# Approximate values from a learned model for real and hypothetical materials (not simulated directly)

* I41/amd ZrSiO4(100) on P3121 BaZnO2(10-10): ML-r2SCAN+rVV10 (remark: this method failed a lab check) work of separation per unit area 1.70 J/m2
* Zn₂HgSnTe₂Se₂ in No. 5, Se monovacancy, in the growth that favours it most: ML-r2SCAN+rVV10 with HSE06 band edges (remark: further charges may be stable) defect formation energy at mid-gap 1.42 eV
* CsGd$_2$Ag$_3$Se$_5$ in Cmcm: ML-hybrid DFT (HSE06) predicted bandgap 2.10 eV
* Mo$_3$Ge in Pm$\bar{3}$n, (210)-oriented surface: ML-BEEF-vdW, on RPBE's structures ΔE$_{ads}$ of N* (DFT, BEEF-vdW) -1.21 eV
* Zn0.5Cd0.5Se/In0.5Al0.5As on InP(001): ML-HSE06+SOC (remark: this method failed a lab check) conduction band offset (In$_{0.5}$Al$_{0.5}$As relative to Zn$_{0.5}$Cd$_{0.5}$Se) 0.32 eV
* interface between Co (0001) and Sr-terminated SrZrO$_3$ (010): ML-r2SCAN+rVV10 with HSE06 band edges Schottky barrier height for electrons 1.76 eV
* glassy HfYSiON (28.4 at.% Hf, 11.5 at.% Y, 1.2 at.% Si, 23.5 at.% O and 35.3 at.% N): ML-DFT (r2SCAN) (remark: a learned potential made the glass) static dielectric constant ε$_0$ 23.5
* Li₄WBr₆Cl in No. 216: ML-r2SCAN+U+rVV10 m$_e$* 1.54 m_0
* SrTiO$_3$ (100) (Pm$\bar{3}$m)/VB$_2$ (10$\bar{1}$1) (P6/mmm) interface: ML-r2SCAN+rVV10 (remark: this method failed a lab check) work of separation per unit area 1.48 J/m2
* RbAuI$_2$ in C2/c: ML-HSEsol static dielectric constant κ 6.00
* VNi$_3$ deposited on AlP (001): ML-r2SCAN with HSE06 band edges (remark: this method failed a lab check) Schottky barrier height for electrons 0.77 eV
* ScHf4P5 in R-3m, (40-41) surface: ML-DFT (r2SCAN) surface energy 1.26 J/m2
* MoSi$_2$ (001) (I4/mmm) contact on BaAgSb (10$\bar{1}$0) (P6$_3$/mmc): ML-r2SCAN+rVV10 with HSE06 band edges (remark: this method failed a lab check) Schottky barrier height for electrons 0.56 eV
* Sr$_5$CuBi$_3$ in P6$_3$/mcm, Sr hopping between interstitial positions, path: the easiest: ML-r2SCAN+rVV10 on a learned potential's paths E$_m$ 0.37 eV
* CaSn(CO$_3$)$_2$ in P2$_1$2$_1$2, Nb-on-Sn substitution (NbSn), growth conditions giving the lowest defect formation energy: ML-r2SCAN with HSE06 band edges (remark: further charges may be stable) defect formation energy at mid-gap 3.12 eV
* ZnSe0.4375Te0.5625/CdS0.0625Se0.9375 on InAs(110): ML-HSE06+SOC (remark: this method failed a lab check) valence band offset (ZnSe$_{0.4375}$Te$_{0.5625}$ relative to CdS$_{0.0625}$Se$_{0.9375}$) 0.60 eV
* SrCdH$_2$Se$_3$O$_{12}$ in P2$_1$/c: ML-DFT (r2SCAN) predicted bandgap 3.92 eV
* ScPt$_3$As$_2$ in C2/m, (11$\bar{3}$)-oriented surface: ML-RPBE DFT-RPBE OH adsorption energy -0.49 eV
* amorphous Ge26Sb22As4Te48: ML-r2SCAN with HSE06's shift (remark: a learned potential made the glass; this method failed a lab check) predicted Tauc gap energy E$_T$ 0.47 eV
* CoNb$_4$S$_4$ in C2/m, (100)-oriented surface: ML-DFT (r2SCAN) E$_{ads}$(C) from r2SCAN 2.98 eV
* Hf$_{17}$Ti$_3$Ge$_2$N$_6$O$_3$ in C2/m: ML-DFT (PBEsol) room-temperature resistivity 80 μΩ cm
* InCrO$_4$ in Cmcm: ML-r2SCAN+U bulk modulus K 84 GPa
* WCu$_2$Se$_4$ bilayer: ML-r2SCAN+rVV10 (remark: this method failed a lab check) separation energy per unit area 0.311 J/m2
* Mg$_3$Se$_2$S in Cc, Li-on-Mg substitution (LiMg): ML-r2SCAN+rVV10 with HSE06 band edges (remark: further charges may be stable) ε(0/−1) − E$_v$ 1.25 eV
* TlMnSbCl$_6$ in P312: ML-r2SCAN+U+rVV10 m$_e$* 1.29 m_0
* ThNiC$_4$ in I4/mmm: ML-DFT (r2SCAN) predicted bandgap 0.00 eV
* glassy aluminum yttrium oxide (Al$_{0.74}$Y$_{0.26}$O$_{1.5}$): ML-DFT (r2SCAN) (remark: a learned potential made the glass) energy of formation per atom -3.30 eV atom⁻¹
* Zr in R$\bar{3}$m, (01$\bar{1}$8)-oriented surface: ML-r2SCAN+rVV10 work function φ 3.48 eV
* Sr$_2$YVO$_6$ in P2$_1$/c: ML-DFT (r2SCAN) shear elastic modulus 73 GPa
* CaBi2SiO6 in Pna21: ML-DFT (r2SCAN) m$_e$* 0.96 m_0
* NaGeB$_3$ in R$\bar{3}$m, temperature: 300: ML-DFT (r2SCAN) κ$_L$ (avg., isotopically pure, 300 K, r2SCAN-BTE) 16.0 W/(m·K)
* interface between Pt (001) and MgO (110): ML-r2SCAN+rVV10 with HSE06 band edges Schottky barrier height for electrons 3.63 eV